Learned estimates of DFT results for known or invented materials (not calculations):

formula	theory	remark	predicted Tauc band gap [eV]
amorphous Ge23La58Sb19	ML-r2SCAN with HSE06's shift	a learned potential made the glass; this method failed a lab check	1.97
amorphous Hf48Al36B16 oxynitride with 35% N	ML-r2SCAN with HSE06's shift	a learned potential made the glass; this method failed a lab check	3.97
amorphous Hf20S15Te65	ML-r2SCAN with HSE06's shift	a learned potential made the glass; this method failed a lab check	0.94
amorphous Si0.83Mg0.17OxNy (N/(N+O) = 0.2)	ML-r2SCAN with HSE06's shift	a learned potential made the glass; this method failed a lab check	5.79
amorphous Ge0.95Pb0.05O1.95	ML-r2SCAN with HSE06's shift	a learned potential made the glass; this method failed a lab check	4.73
amorphous Te0.73Ta0.16Al0.07Si0.04O2.045	ML-r2SCAN with HSE06's shift	a learned potential made the glass; this method failed a lab check	3.72
amorphous Al0.55Y0.35Sr0.1OxNy (N/(N+O) = 0.73)	ML-r2SCAN with HSE06's shift	a learned potential made the glass; this method failed a lab check	3.40
amorphous Sn0.66Zr0.19Ga0.09Ge0.06O1.955	ML-r2SCAN with HSE06's shift	a learned potential made the glass; this method failed a lab check	2.98
amorphous Zr0.51Y0.25Hf0.16Ti0.08O1.875	ML-r2SCAN with HSE06's shift	a learned potential made the glass; this method failed a lab check	4.64
amorphous Zr0.35Ge0.33Ta0.32O2.16	ML-r2SCAN with HSE06's shift	a learned potential made the glass; this method failed a lab check	5.01
amorphous Y0.89Ti0.11OxNy (N/(N+O) = 0.46)	ML-r2SCAN with HSE06's shift	a learned potential made the glass; this method failed a lab check	3.08
amorphous Fe50Ca50 oxide	ML-r2SCAN with HSE06's shift	a learned potential made the glass; this method failed a lab check	4.30